Surrogate-model predictions

Pt substituting for Si next to Au at a site normally held by Si in Si-I was studied in ML-estimated HSE06 (remark: shallow levels aren't counted), where its transition level above valence band (-1/-2) equals 1.04 eV. The Y_Al substitutional defect and C occupying one O site on neighbouring sites in θ-Al2O3 was studied in ML-predicted HSE06 (remark: shallow levels aren't counted), where its transition level above valence band (+3/+2) equals 1.82 eV. Within ML-estimated HSE06, Sc occupying one Hf site in the first coordination shell of a single Si atom replacing Hf in monoclinic HfO2 (remark: shallow levels aren't counted) is found to have a E(+2/+1) − E_VBM of 0.26 eV. A complex of an Ag_Zr substitution and Si substituting for Zr in baddeleyite (ZrO2) was studied in ML-estimated HSE06 (remark: shallow levels aren't counted), where its +1/0 level, VBM-referenced equals 0.57 eV. Within estimated HSE06, a complex of a beryllium atom occupying a titanium site and an extra, interstitial chromium atom in anatase TiO2 (remark: shallow levels aren't counted) is found to have a ε(+2/+1) referenced to the valence band edge of 1.99 eV. As at a Si site paired with Se replacing a Si atom in 4H-SiC was studied in estimated HSE06 (remark: shallow levels aren't counted), where its +2/+1 level, VBM-referenced equals 1.63 eV. The nearest-neighbour pair of S on the O sublattice and the Nb_Si substitutional defect in α-quartz SiO2 (space group P3221) was studied in ML-predicted HSE06 (remark: shallow levels aren't counted), where its transition level above valence band (0/-1) equals 5.79 eV. Within ML-predicted HSE06, the Na interstitial adjacent to the K_i defect in wurtzite BeO (remark: shallow levels aren't counted) is found to have a (+2/0) level measured from the valence band maximum of 7.24 eV. Within ML-estimated HSE06, a silicon atom occupying an oxygen site beside calcium substituting for zinc in crystalline InGaZnO4, with Ga and Zn ordered in rows (remark: shallow levels aren't counted) is found to have a +4/+2 level, VBM-referenced of 1.48 eV. A nearest-neighbor pair of a manganese atom at an interstitial site and magnesium at a gallium site in wurtzite GaN was studied in ML-predicted HSE06 (remark: shallow levels aren't counted), where its transition level above valence band (+1/0) equals 2.21 eV. Within estimated HSE06, Y on Ga's site next to a vacancy of Ga in beta-Ga2O3 (space group C2/m) (remark: shallow levels aren't counted) is found to have a thermodynamic +1/0 level above the valence band of 1.16 eV. Ni substituting for Ge and As on the Ge sublattice on neighbouring sites in rutile GeO2 was studied in ML-estimated HSE06 (remark: shallow levels aren't counted), where its location of ε(0/-1) above the valence band edge equals 1.43 eV.